These calculated values have been blurred a little, so none is exact.

Approximate r2SCAN meta-GGA predicts the acceptor ionization energy (0/1-) for the chlorine–hydrogen complex (Cl_O–H_i) in monoclinic zirconium(IV) oxide to be 4.09 eV.
Our approximate PBE0 estimate of the (1-/3-) level relative to the valence band maximum for germanium substituting for lanthanum in hexagonal lanthanum sesquioxide is 5.0 eV.
For C on O's site next to W on In's site in bixbyite In2O3 (Ia-3) (remark: the host may rearrange around C_O–W_In(+8); C_O–W_In(+8) may not be converged; C_O–W_In(+7) has rearranged away from the named sites; the host may rearrange around C_O–W_In(+7); C_O–W_In(+7) may not be converged; a level of C_O–W_In may be missing), the (8+/7+) level relative to the valence band maximum at the approximate HSE06 hybrid DFT level of theory is 0.43 eV.
At the approximate HSE06 hybrid DFT level, the acceptor ionization energy (0/1-) for the magnesium–titanium complex (Mg_Al–Ti_Al) in alpha-aluminum(III) oxide is 4.85 eV.
Density functional theory with approximate PBE0 puts the (3+/0) level relative to the valence band maximum for the sulfur–vacancy complex (S_O–V_Ga) in beta-gallium sesquioxide (C2/m, no. 12) (remark: S_O–v_Ga(+3) can rearrange into a lower defect; S_O–v_Ga can rearrange into a lower defect) at about 2.94 eV.
For the tungsten–vacancy complex (W_Hf–V_Zr) in monoclinic hafnium zirconate (Pc, no. 7, an ordered alloy) (remark: a level of W_Hf–v_Zr may be missing), the approximate HSE06 hybrid DFT (0/2-) level relative to the valence band maximum is about 1.7 eV.
For reference, the approximate r2SCAN meta-GGA (3-/4-) level relative to the valence band maximum for the carbon–nitrogen complex (C_Al–N_O) in α-aluminum(III) oxide (remark: C_Al–N_O(-4) has rearranged away from the named sites; C_Al–N_O(-4) may not be converged; the host may rearrange around C_Al–N_O(-4)) is about 7.41 eV.
We report the approximate r2SCAN meta-GGA (1-/2-) level relative to the valence band maximum for Ge on Al's site next to S on N's site in wurtzite AlN (P63mc) as 4.81 eV.
The predicted (2+/1+) level relative to the valence band maximum for the fluorine–oxygen complex (F_O–O_i) in alpha-aluminum(III) oxide (R-3c, no. 167) (remark: the host may rearrange around F_O–O_i(+2); the host may rearrange around F_O–O_i(+1)), using approximate HSE06 hybrid DFT, is 0.87 eV.
Approximate HSE06 hybrid DFT predicts the acceptor ionization energy (0/1-) for the vacancy–hydrogen complex (V_Zn–H_i) in zinc blende ZnTe to be 0.69 eV.
Using approximate PBE0, we find that the (2+/0) level relative to the valence band maximum for O on N's site next to interstitial H in Si2N2O (Cmc21) (remark: O_N–H_i(+2) is lower with its parts further apart) is about 2.50 eV.
The acceptor ionization energy (0/1-) obtained with approximate r2SCAN meta-GGA for niobium substituting for zirconium in baddeleyite (zirconium(IV) oxide) is about 3.8 eV.
The predicted (0/2-) level relative to the valence band maximum for strontium substituting for hafnium in ferroelectric orthorhombic hafnium(IV) oxide, using approximate PBE0, is about 1.48 eV.
